Estimated by a model fitted to DFT

According to ML-r²SCAN+rVV10, fcc Ag(100) covered by orthorhombic RuB2(110) has a work of separation of 2.5 J/m².
According to ML-r²SCAN+rVV10, rhombohedral MgCN2(01-12) covered by rhombohedral Bi(01-12) (remark: this method failed a lab check: work of separation) has a work of separation of 0.3 J/m².
At the ML-r²SCAN+rVV10 level, hexagonal BN(0001) covered by tetragonal ZnGeAs2(110) shows a work of separation of 0.3 J/m².
According to ML-r²SCAN+rVV10, orthorhombic Ir2Si(010) covered by hexagonal Tc(0001) has a work of separation of 4.8 J/m².
According to ML-r²SCAN+rVV10, cubic LaNi2(100) covered by cubic ZrMo2(100) has a work of separation of 4.2 J/m².
According to ML-r²SCAN+rVV10, a Pb(001) coating on Nb2O5(111) (remark: this method failed a lab check: a work of adhesion's change between two substrates) has a work of separation of 0.4 J/m².
According to ML-r²SCAN+rVV10, L12 VRh3(100) covered by tetragonal FePt(101) has a work of separation of 4.8 J/m².
According to ML-r²SCAN+rVV10, Pmmn CrSBr(001) on I4/mmm Na2HgO2(001) has a work of separation of 0.2 J/m².